Estimates from a network trained on simulations (not first-principles results):

| Compound | Symmetry | Functional | Visible light transmission (VLT) through a 10 nm film [%] |
|---|---|---|---|
| trigonal URh₂Al₃ | P3m1 | ML-r2SCAN meta-GGA | 26.3 |
| orthorhombic SrSiAu₅ | Cmm2 | ML-r2SCAN meta-GGA | 28.8 |
| orthorhombic HfGaIn₂ | Cmcm | ML-r2SCAN meta-GGA | 13.5 |
| Na3N | Pm-3m | ML-r2SCAN+rVV10 | 66.7 |
| tetragonal Ca₂PdZn₃Al₄ | P4̄m2 | ML-r2SCAN meta-GGA | 30.0 |
| orthorhombic P₂Se | Cmcm | ML-r2SCAN+rVV10 | 50.3 |
| hexagonal ScRh₆P₄ | P6̄ | ML-r2SCAN meta-GGA | 21.4 |
| orthorhombic BaCa₃Sn₆Au₈ | Immm | ML-r2SCAN meta-GGA | 25.2 |